Estimates, from a fitted model

# ML-estimated hardness [GPa]; ML-estimated T_m [kelvins]; ML-estimated thermal conductivity [W/(m K)]; ML-estimated formation enthalpy [eV per atom]
H3N2O | 0.53 276 2.4 -0.24
Co1.9Cr0.1FeGe | 6.1 1426 42 -0.19
Eu3Zn2Cr4In6S20 | 3.28 1407 1.3 -1.11
Ba2TiS0.6O3.4 [I4/mmm] | 4.98 1768 1.5 -3.20
Se2O | 1.43 503 2.6 -0.33
Rb2Ni3Se4 | 1.67 1178 1.6 -0.72
Ta1.26Mn1.74 | 10.1 1944 7.4 -0.16
Ca0.931Mg1.861Tl0.2Al0.008 | 2.37 958 31 -0.17
Sc2V17 | 4.11 1802 15 -0.02
SrLaCuS3 | 2.65 1541 1.3 -1.95
HfGd3Sb5 | 3.48 1823 7.9 -1.05
cubic Nb4ZrC5 [Fm-3m] | 24.3 3596 38 -0.80
CsGa | 0.97 743 1.2 -0.22
Ti0.5Nb0.5C | 30.2 3371 42 -0.89
Ti0.6Mg0.4C0.98 | 14.6 2199 23 -0.48
P2AlN | 10.2 1364 13 -0.53
VInKNi | 2.36 971 5.9 -0.04
YAs6 | 3.69 1018 2.3 -0.42
Fe5Bi3O12 | 5.4 1419 3.5 -1.53
Cr5GeB2 | 12.8 1917 15 -0.32
Tl2Sn(HS3)2 | 0.88 612 0.70 -0.28
Re2C0.9Au0.1 | 14.3 2564 20 -0.03
NaAl0.97Ga0.03Si | 2.42 1038 4.0 -0.19
Y2Fe2C3 | 8.9 1813 5.8 -0.40